These calculated values have been blurred a little, so none is exact.

For P-421m AgYTe2(001) on Ibam Ba2ZnBi2(010), the conduction offset (film less substrate) expected from approximate r²SCAN+rVV10 with HSE06 band edges is 0.6 eV.
With the approximate HSE06 functional, the partition energy (inside Ge less inside Si0.25Ge0.75) for tin replacing germanium or silicon at the interface between the Ge layer and the Si0.25Ge0.75(001) substrate (1.59 × 10¹⁴ atoms per square centimeter) (remark: the alloy is an ordered stand-in) works out to 0.0 eV.
For a system consisting of a nearest-neighbor Sr_Hf–N_O pair in ordered Hf0.5Zr0.5O2 (Pc, ordered alloy structure), the approximate HSE06 metastable transition level below conduction band (-2/-3) is about 3.3 eV.
In the case of V_Al-mediated Ag_Al diffusion in Al, the vacancy formation energy from approximate r²SCAN is about 0.65 eV.
As for V_Co-mediated Ag_Co diffusion in hcp Co (P63/mmc), the activation energy of diffusion with approximate r²SCAN comes out at about 2.45 eV.
Approximate r²SCAN predicts the migration barrier (within the (0 0 1) plane) for W migration by the vacancy mechanism in Ti (P63/mmc, hcp, on Ti's site, paired with a vacancy of Ti) to be 0.96 eV.
